# Properties predicted by machine learning for real and hypothetical materials

With ML-r²SCAN, we obtain for S solute in Ru at 600 K a free energy of segregation to grain boundaries of -1.67 eV.
With ML-r²SCAN, we obtain for tellurium trioxide (11-3) (No. 10) a surface energy of 0.98 J/m2.
With ML-r²SCAN, we obtain for crystalline CdTi on amorphous HfSiO4 (remark: a learned potential made the glass; this method failed a lab check) an effective work function of 3.93 eV.
With ML-r²SCAN with HSE06 band edges, we obtain for Rh₃Te₂ on O-terminated diamond(001) (remark: this method failed a lab check) an electron barrier of 2.78 eV.
With ML-r²SCAN, we obtain for C solute in Pt at 650 K a free energy of segregation to grain boundaries of -0.34 eV.
Calculations on Au₄CeSi₂ (110) (No. 65) with ML-r²SCAN yield a surface energy of 1.09 J/m2.
Calculations on amorphous SiBAlOxNy (Si:B:Al = 60:23:17, O:N = 57:43) with ML-r²SCAN+rVV10 (remark: a learned potential made the glass) yield a formation energy of -2.02 eV/atom.
Calculations on an a-Si₀.₉B₀.₁O₁.₉₅/WS₂ monolayer gate stack with ML-r²SCAN with hybrid band edges (remark: a learned potential made the glass; this method failed a lab check) yield an electron barrier of 2.98 eV.
With ML-r²SCAN, we obtain for GaY₂₇B₅₃ (No. 187) a shear modulus of 136 GPa.
Calculations on In interstitial migration in indium antimonide (No. 216) (ion charge: 3, path: the easiest) with ML-r²SCAN+rVV10 on a learned potential's paths yield a migration barrier of 0.65 eV.
Calculations on Au₃AgIn₂Cd₄Al₆ (No. 7) with ML-r²SCAN yield a shear modulus of 28.3 GPa.
Calculations on CaCo2Sn2 (P4/nmm) with ML-r²SCAN yield a shear modulus of 29.1 GPa.